# Values estimated by a neural network for real and hypothetical materials

Bi8ScIr7O32 in P1, triclinic was studied in ML-DFT-HSE06, where its estimated energy band gap equals 0.05 eV.
Within ML-DFT-HSE06, Ca2Se in Fd-3m, cubic is found to have an estimated energy band gap of 0.00 eV.
AcLa3Ta9Sb5O39 in P1 was studied in ML-DFT-HSE06, where its estimated energy band gap equals 3.90 eV.
Within ML-DD-r2SCANH with spin-orbit coupling, NaCdGeAs2 in P-1 is found to have an estimated energy band gap of 1.24 eV.
Within ML-HSE06+D3, RbKNaGaCl6 in P21, monoclinic is found to have an estimated energy band gap of 5.28 eV.
Within ML-G0W0 with spin-orbit coupling, BaB2Se6 in C2/m is found to have an estimated energy band gap of 2.73 eV.
Ba3Ga2Ge4O14 in P3, trigonal was studied in ML-G0W0 with spin-orbit coupling, where its estimated energy band gap equals 5.87 eV.
C5H8S2 in P21/c, monoclinic was studied in ML-DFT-HSE06, where its estimated energy band gap equals 4.52 eV.
BaRh2AsP in I4mm, tetragonal was studied in ML-DFT-HSE06, where its estimated energy band gap equals 0.00 eV.
Within ML-DFT-HSE06, K3DyV2O8 in P-3m1, trigonal (remark: 4f levels left out) is found to have an estimated energy band gap of 4.98 eV.
Within ML-DFT-HSE06, Ba6SbP3 in I-42d, tetragonal is found to have an estimated energy band gap of 1.37 eV.
Within ML-DFT-HSE06, RbTaB2O6 in Pmn21, orthorhombic is found to have an estimated energy band gap of 5.14 eV.